Values estimated by a neural network for real and hypothetical materials (not calculations).

[ML-r2SCAN+U] RaSiO3 (space group R-3m): Debye temperature of the mean phonon frequency = 722 K
[ML-r2SCAN+U] NiClF6 (space group P-1, triclinic): Debye temperature of the mean phonon frequency = 569 K
[ML-DFT-r2SCAN] SrPd2As2 (space group I4/mmm, tetragonal): Debye temperature of the mean phonon frequency = 226 K
[ML-DFT-r2SCAN] BeCdSi2P4 (space group I-42m, tetragonal): Debye temperature of the mean phonon frequency = 603 K
[ML-DFT-r2SCAN] CaCu3Nb2Sb2O12 (space group Pn-3, cubic): Debye temperature of the mean phonon frequency = 614 K
[ML-DFT-r2SCAN] La3Sc2B4N9 (space group Pbcm, orthorhombic): Debye temperature of the mean phonon frequency = 967 K
[ML-DFT-r2SCAN] Rh3Bi2 (space group Cmcm, orthorhombic): Debye temperature of the mean phonon frequency = 214 K
[ML-r2SCAN+rVV10] HgBa2S4 (space group C2/m, monoclinic): Debye temperature of the mean phonon frequency = 297 K
[ML-DFT-r2SCAN] Ba2YPtO6 (space group Fmm2, orthorhombic): Debye temperature of the mean phonon frequency = 543 K
[ML-DFT-r2SCAN] AuPd2Ge2 (space group I4/mmm): Debye temperature of the mean phonon frequency = 229 K
[ML-r2SCAN+rVV10] C10H5BrF6O3S (space group P-1, triclinic): Debye temperature of the mean phonon frequency = 1570 K
[ML-DFT-r2SCAN] Sr2CuCrO3S (space group P4/nmm, tetragonal): Debye temperature of the mean phonon frequency = 502 K
[ML-DFT-r2SCAN] SrGe2 (space group P4332, cubic): Debye temperature of the mean phonon frequency = 251 K
[ML-DFT-r2SCAN] Rb2NaAu3F12 (space group P1, triclinic): Debye temperature of the mean phonon frequency = 469 K
[ML-DFT-r2SCAN] TbPrGa2O6 (space group Pnma, orthorhombic): Debye temperature of the mean phonon frequency = 641 K
[ML-DFT-r2SCAN] ScAuZn (space group P-62m, hexagonal): Debye temperature of the mean phonon frequency = 258 K
[ML-r2SCAN+rVV10] TiBaSe3 (space group R32, rhombohedral): Debye temperature of the mean phonon frequency = 252 K
[ML-r2SCAN+U] RbMn(CO3)F (space group P-6c2): Debye temperature of the mean phonon frequency = 817 K
[ML-r2SCAN+U] Ta3W(AsO4)6 (space group P4, tetragonal): Debye temperature of the mean phonon frequency = 785 K
[ML-r2SCAN+U] K2CoF4 (space group I4/mmm, tetragonal): Debye temperature of the mean phonon frequency = 395 K
[ML-DFT-r2SCAN] CaZn(SO4)2 (space group P-3, trigonal): Debye temperature of the mean phonon frequency = 929 K
[ML-DFT-r2SCAN] CaPd(PO4)2 (space group P-3, trigonal): Debye temperature of the mean phonon frequency = 921 K
[ML-r2SCAN+rVV10] BaErAl6Sb3Te4Se3 (space group P-1, triclinic): Debye temperature of the mean phonon frequency = 318 K
[ML-r2SCAN+rVV10] ZnV2O2F8 (space group P-1, triclinic): Debye temperature of the mean phonon frequency = 656 K
[ML-r2SCAN+rVV10] Ba2AsFrS5 (space group P-1, triclinic): Debye temperature of the mean phonon frequency = 311 K
[ML-DFT-r2SCAN] Ti2W3N5 (space group Ama2): Debye temperature of the mean phonon frequency = 759 K
[ML-DFT-r2SCAN] RbNaThF6 (space group P-3, trigonal): Debye temperature of the mean phonon frequency = 415 K
[ML-r2SCAN+rVV10] Na2BaPu2O7 (space group I4/mmm, tetragonal): Debye temperature of the mean phonon frequency = 509 K
[ML-DFT-r2SCAN] RbHSeO3 (space group P212121, orthorhombic): Debye temperature of the mean phonon frequency = 994 K
[ML-r2SCAN+rVV10] Ca4N2Te3 (space group C2/m, monoclinic): Debye temperature of the mean phonon frequency = 404 K
[ML-r2SCAN+U] weberite Na2NiInF7: Debye temperature of the mean phonon frequency = 483 K
[ML-r2SCAN+rVV10] C4H7ClN2Li2O4S (space group Imma): Debye temperature of the mean phonon frequency = 1834 K